Machine-learning estimates, not calculations

At the surrogate r2SCAN+rVV10 level, Pm-3m VIr3(100) on P6/mmm CoSn(0001) shows a work of separation of 5.35 J/m2.
According to surrogate r2SCAN+rVV10, Y(0001) on TaN-ended TaN(10−11) (tungsten carbide structure) (remark: this method has passed no lab check, and failed one on pairs that react) has a work of separation of 3.62 J/m2.
According to surrogate r2SCAN+rVV10, a film of P4₂/mnm TiO₂(100) on I4̄2d AgAlTe₂(110) has a work of separation of 0.7 J/m2.
According to surrogate r2SCAN+rVV10, P63/mmc MnSb(10-10) on C2/m Nb2Se(100) has a work of separation of 1.44 J/m2.
According to surrogate r2SCAN+rVV10, P6/mmm ScB2(10-11) on Fm-3m Pd(100) has a work of separation of 4.05 J/m2.
At the surrogate r2SCAN+rVV10 level, a film of P4/mbm Ta₃B₂(100) on Pnma TcP₃(100) (remark: this method failed a lab check: work of separation) shows a work of separation of 3.65 J/m2.
According to surrogate r2SCAN+rVV10, Fm-3m Co2FeAl(110) on I4/mmm Gd2BiO2(101) has a work of separation of 1.68 J/m2.
According to surrogate r2SCAN+rVV10, a film of P4/nmm LiOH(001) on Fm3̄m CaS(100) has a work of separation of 0.44 J/m2.
According to surrogate r2SCAN+rVV10, Fm-3m NaCl(110) on R-3 ZnSnF6(01-12) has a work of separation of 0.6 J/m2.
At the surrogate r2SCAN+rVV10 level, Sr(111)/Mo₂N(100) (remark: this method has passed no lab check, and failed one on pairs that react) shows a work of separation of 1.76 J/m2.
According to surrogate r2SCAN+rVV10, a film of Cmcm Fe₃Al₂Si₄(001) on Pnma TcP₃(100) (remark: this method failed a lab check: work of separation) has a work of separation of 2.91 J/m2.
According to surrogate r2SCAN+rVV10, a film of I4̄2m Zr₃GeO₈(001) on Pbca HfO₂(010) has a work of separation of 3.49 J/m2.
At the surrogate r2SCAN+rVV10 level, a film of P4₂/ncm AuI(001) on Pbam PbZrO₃(001) shows a work of separation of 0.37 J/m2.
At the surrogate r2SCAN+rVV10 level, a film of P6₃/m Nb₃Se₄(101̄0) on Im3̄m Fe(111) shows a work of separation of 2.33 J/m2.
At the surrogate r2SCAN+rVV10 level, P42/nmc ZrO2(100) on P63mc GaN(10-10) shows a work of separation of 2.13 J/m2.
According to surrogate r2SCAN+rVV10, a film of Pnma PdSi(011) on Cmcm TiSi₂(010) has a work of separation of 2.89 J/m2.
According to surrogate r2SCAN+rVV10, a film of Fd3̄m LaPt₂(111) on P6/mmm YCu₅(101̄0) has a work of separation of 2.74 J/m2.
At the surrogate r2SCAN+rVV10 level, Pm-3m RuAl(110) on I4/mcm CuAl2(110) shows a work of separation of 3.82 J/m2.
According to surrogate r2SCAN+rVV10, a film of Fm3̄m Pb(111) on P6₃/mmc Ru₂B₃(101̄2) has a work of separation of 2.26 J/m2.
At the surrogate r2SCAN+rVV10 level, a film of Imm2 Cu₂GeTe₃(010) on Fm3̄m SnF₃(111) (remark: this method failed a lab check: work of separation) shows a work of separation of 0.2 J/m2.
According to surrogate r2SCAN+rVV10, RuAl(110)/NiSi(011) (remark: this method has passed no lab check, and failed one on pairs that react) has a work of separation of 3.61 J/m2.
According to surrogate r2SCAN+rVV10, a film of Pnma Na₂S₅(011) on Fm3̄m Ar(110) has a work of separation of 0.12 J/m2.
At the surrogate r2SCAN+rVV10 level, P63/mmc ZrNi3(0001) on Fm-3m ScSe(100) shows a work of separation of 1.98 J/m2.
At the surrogate r2SCAN+rVV10 level, a film of I4/mmm In(101) on P2/c Lu₂WO₆(001) (remark: this method failed a lab check: work of separation) shows a work of separation of 0.77 J/m2.